Machine-learning estimates, not calculations

{"formula": "AlN", "case": "nearest-neighbor Fe_Al–H_i pair", "xc": "estimated HSE06", "complex binding energy (Fe_Al^0 + H_i^+ -> (Fe_Al-H_i)^+, positive = bound) [eV]": 0.27}
{"formula": "α-quartz SiO2", "sg": "P3221", "case": "F on O's site next to interstitial K", "xc": "ML-HSE06", "complex binding energy (Fermi level at the valence band maximum, positive = bound) [eV]": -0.86}
{"formula": "baddeleyite-type HfO2", "case": "nearest-neighbor N_O–N_i pair", "xc": "ML-estimated HSE06", "complex binding energy (N_O^- + N_i^- -> (N_O-N_i)^2-, positive = bound) [eV]": -0.09}
{"formula": "GaP", "case": "nearest-neighbor As_P–Cl_P pair", "xc": "ML-HSE06", "complex binding energy (As_P^0 + Cl_P^+ -> (As_P-Cl_P)^+, positive = bound) [eV]": 0.06}
{"formula": "ZnO", "case": "nearest-neighbor Al_Zn–K_i pair", "xc": "ML-HSE06", "complex binding energy (Fermi level in the middle of the gap, positive = bound) [eV]": -0.52}
{"formula": "Ge", "case": "nearest-neighbor Sn_Ge–C_i pair", "xc": "estimated HSE06", "complex binding energy (Fermi level at the valence band maximum, positive = bound) [eV]": 0.22}
{"formula": "GaN", "case": "nearest-neighbor Mo_Ga–V_N pair", "xc": "estimated HSE06", "complex binding energy (Mo_Ga^0 + V_N^0 -> (Mo_Ga-V_N)^0, positive = bound) [eV]": 1.94}
{"formula": "InGaZnO4", "sg": "#10", "case": "nearest-neighbor Hf_Zn–La_In pair, long-range-ordered alloy", "xc": "surrogate HSE06", "complex binding energy (neutral defects, positive = bound) [eV]": 0.14}
{"formula": "4H-SiC", "sg": "#186", "case": "nearest-neighbor Nb_C–Te_Si pair", "xc": "surrogate HSE06", "complex binding energy (Nb_C^+ + Te_Si^2+ -> (Nb_C-Te_Si)^3+, positive = bound) [eV]": -0.41}
{"formula": "C", "sg": "Fd-3m", "case": "Si on C's site next to interstitial vanadium (V, which isn't a vacancy)", "xc": "surrogate HSE06", "complex binding energy (Fermi level at the conduction band minimum, positive = bound) [eV]": 1.14}
{"formula": "GaAs", "case": "nearest-neighbor F_As–V_As pair", "xc": "estimated HSE06", "complex binding energy (neutral defects, positive = bound) [eV]": 1.31}
{"formula": "cubic Y2O3", "sg": "Ia-3", "case": "N on O's site next to N on O's site", "xc": "ML-HSE06", "complex binding energy (N_O^2+ + N_O^2+ -> (N_O-N_O)^4+, positive = bound) [eV]": 2.32}
{"formula": "alpha-SnO", "sg": "#129", "case": "nearest-neighbor C_O–C_i pair", "xc": "estimated HSE06", "complex binding energy (C_O^0 + C_i^2+ -> (C_O-C_i)^2+, positive = bound) [eV]": 1.73}
{"formula": "zinc-blende InP", "sg": "F-43m", "case": "Zn on In's site next to interstitial Cu", "xc": "ML-estimated HSE06", "complex binding energy (neutral defects, positive = bound) [eV]": 1.86}
{"formula": "hexagonal La2O3", "sg": "P-3m1", "case": "As on O's site next to interstitial Cr", "xc": "ML-predicted HSE06", "complex binding energy (As_O^3+ + Cr_i^2+ -> (As_O-Cr_i)^5+, positive = bound) [eV]": 0.06}
{"formula": "rhombohedral LaAlO3", "sg": "#167", "case": "nearest-neighbor Br_O–Li_La pair", "xc": "surrogate HSE06", "complex binding energy (Br_O^+ + Li_La^2- -> (Br_O-Li_La)^-, positive = bound) [eV]": 1.3}
{"formula": "monoclinic ZrO2", "case": "nearest-neighbor F_O–Be_i pair", "xc": "surrogate HSE06", "complex binding energy (F_O^+ + Be_i^2+ -> (F_O-Be_i)^3+, positive = bound) [eV]": -0.36}
{"formula": "zircon-type ZrSiO4", "case": "nearest-neighbor Al_Zr–C_Si pair", "xc": "ML-predicted HSE06", "complex binding energy (neutral defects, positive = bound) [eV]": 0.94}
{"formula": "β-Si3N4", "sg": "P63/m", "case": "C on Si's site next to Y on Si's site", "xc": "ML-estimated HSE06", "complex binding energy (C_Si^0 + Y_Si^0 -> (C_Si-Y_Si)^0, positive = bound) [eV]": 1.55}
{"formula": "α-Al2O3", "case": "nearest-neighbor Sc_Al–Zr_Al pair", "xc": "surrogate HSE06", "complex binding energy (neutral defects, positive = bound) [eV]": 0.42}
{"formula": "monoclinic Ga2O3", "case": "nearest-neighbor Ta_Ga–C_i pair", "xc": "ML-HSE06", "complex binding energy (neutral defects, positive = bound) [eV]": 0.75}
{"formula": "AlAs", "case": "nearest-neighbor F_As–Re_Al pair", "xc": "surrogate HSE06", "complex binding energy (Fermi level at the conduction band minimum, positive = bound) [eV]": 0.94}
{"formula": "BN", "sg": "#216", "case": "nearest-neighbor F_N–O_N pair", "xc": "ML-predicted HSE06", "complex binding energy (F_N^0 + O_N^+ -> (F_N-O_N)^+, positive = bound) [eV]": 0.66}
{"formula": "molybdenite (MoS2)", "sg": "#194", "case": "nearest-neighbor Al_Mo–C_S pair", "xc": "ML-estimated HSE06", "complex binding energy (Al_Mo^- + C_S^0 -> (Al_Mo-C_S)^-, positive = bound) [eV]": 0.61}